We used a machine-learned model to estimate what the named method would give for every value below; these are not calculations or measurements. Some random noise has been added.

In the estimated r2SCAN description of P at a site normally held by Ge at the interface of Ge(111) with an overlayer of Mo3Ge (remark: an idealized interface), the interface segregation energy (referenced to the dopant inside the semiconductor, negative if the best interface site attracts it) is about -2.4 eV.
Result for the Sn-on-Si substitution at the junction of Cr3Si and Si(001) (remark: an idealized interface), estimated r2SCAN level, segregation energy (negative when the best interface site is more stable than a site inside the semiconductor): 0.1 eV.
Property: interface segregation energy; system: Ta at an interstitial site at an interface site in the Ag/Si(110) stack (remark: an idealized interface); estimated r2SCAN value: about -2.38 eV.
For Ga on a host lattice site at the Si(111) face beneath a layer of Cu (remark: an idealized interface), estimated r2SCAN gives the bulk-to-interface transfer energy (dopant energy at the best interface site minus that in the semiconductor) as about -0.7 eV.
According to estimated r2SCAN, the solute segregation energy (energy with the dopant at its preferred interface site less that with it in the semiconductor) for the amorphous Ho0.7Si0.3O1.41N0.16/Ge(001) interface with the Se_Ge substitutional defect (remark: an idealized interface; a learned potential made the glass) equals -1.2 eV.
This section concerns substitutional Sb on the Si site at the interface that Si(001) forms with Cr (remark: an idealized interface), whose segregation energy per dopant atom in estimated r2SCAN is -0.38 eV.
Estimated r2SCAN predicts the segregation energy (dopant energy at the best interface site minus that inside the semiconductor) for the Mg_Ge substitutional defect at the interface that Ge(001) forms with PtAl2 (remark: an idealized interface) to be -1.60 eV.
Our estimated r2SCAN estimate of the segregation energy per atom (most stable interface position minus a position inside the semiconductor) for an interface between Mo2C and Si(110) containing As at a site normally held by Si (remark: an idealized interface) is -1.14 eV.
The predicted segregation energy per dopant atom for one Sb atom in place of a host Si atom at the TiC (rock salt)/Si(111) interface (remark: an idealized interface), using estimated r2SCAN, is -1.20 eV.
